ML-DFT-HSE06 predicts that RbCdI₃ (Pnma) has an estimated band gap of 3.29 eV.
ML-DFT-HSE06 gives Rh₂Ga₂Ge (P3̄m1) an estimated band gap of 0.00 eV.